Surrogate-model predictions (not first-principles results)

We ran ML-r2SCAN+rVV10 with HSE06 band edges on the Mg2Si (110)/La2Hf2O7 (110) heterointerface and found that its conduction offset (film less substrate) is -1.38 eV.

We ran ML-r2SCAN+rVV10 with HSE06 band edges on Fd-3m La2Zr2O7(110) on R-3m CdCN2(11-20) and found that its conduction offset (film less substrate) is 0.58 eV.

When Pmn21 Cu2MgSiS4(010) on P63/mmc WSe2(0001) is calculated with ML-r2SCAN+rVV10 with HSE06 band edges, the conduction offset (film less substrate) is 0.88 eV.

When the NdSF (001)/InGaP2 (001) [zincblende (100)] heterointerface is calculated with ML-r2SCAN+rVV10 with HSE06 band edges (remark: 4f levels left out), the conduction offset (film less substrate) is -1.74 eV.